ML-r2SCAN with HSE06 band edges predicts that Hf₂Ni in contact with Ge(110) (remark: this method failed a lab check) has an n-type Schottky barrier of 0.51 eV.

an ML model of a dielectric-dependent hybrid + spin-orbit coupling predicts that the Ca₀.₅Pb₀.₅Zr₀.₅Hf₀.₅O₃–LaScO₃ heterointerface, (001) orientation, at the in-plane lattice constant of AgNbO₃ (remark: this method failed a lab check) has an Ec(second layer) - Ec(first layer) of 0.72 eV.

ML-r2SCAN+rVV10 gives the Cd₃La₈MgSe₁₆(211) surface (space group P4̄m2, tetragonal) a surface energy γ of 0.75 J/m^2.

ML-r2SCAN+rVV10 gives a-ZrO₂-TiO₂-Al₂O₃-Nb₂O₅ (molar ratio 46:29.8:13:11.2) (remark: a learned potential made the glass) a dens. of 4.60 g/cc.